# Estimates from a network trained on simulations for known or invented materials (not simulated directly)

ML-r2SCAN with HSE06 band edges gives Cr substituting for Zn (Cr_Zn) in Ga2ZnSe4 (space group I-4) (under the most favorable growth conditions for the defect) (remark: further charges may be stable) a formation energy with the Fermi level at midgap of 0.86 eV.

an ML model of the study of a defect (r2SCAN, against HSE06's band edges) predicts that Zr on Cu's site in Cu2ZnGeTeS3 (space group Cm) (remark: further charges may be stable) has a ΔE_f of the defect at midgap under optimal growth conditions for its formation of 3.44 eV.

an ML model of the study of a defect (r2SCAN+rVV10, against HSE06's band edges) gives H in an interstitial position (H_i) in AlGa3As4 (space group P-43m) (remark: further charges may be stable) a ΔE_f of the defect at midgap under optimal growth conditions for its formation of 2.18 eV.

an ML model of the study of a defect (r2SCAN, against HSE06's band edges, with one trapped carrier's self-interaction removed) predicts that interstitial Te in SrBe2O3 (space group P-3m1) (remark: further charges may be stable) has a ΔE_f of the defect at midgap under optimal growth conditions for its formation of 6.17 eV.

ML-r2SCAN with HSE06 band edges gives H in an interstitial position (H_i) in TaBiO4 (space group C2) (under the most favorable growth conditions for the defect) (remark: further charges may be stable) a formation energy with the Fermi level at midgap of 0.24 eV.

ML-r2SCAN with HSE06 band edges predicts that N substituting for O (N_O) in Hf2La2O7 (space group Fd-3m) (under the most favorable growth conditions for the defect) (remark: further charges may be stable) has a formation energy with the Fermi level at midgap of 0.98 eV.

an ML model of the study of a defect (r2SCAN, against HSE06's band edges) predicts that S in an interstitial position (S_i) in Au3Ge5Sb6 (space group I-43m) (remark: further charges may be stable) has a ΔE_f of the defect at midgap under optimal growth conditions for its formation of 1.49 eV.

ML-r2SCAN with HSE06 band edges gives Sn substituting for Tl (Sn_Tl) in TlKO2 (space group R-3m) (under the most favorable growth conditions for the defect) (remark: further charges may be stable) a formation energy with the Fermi level at midgap of -1.00 eV.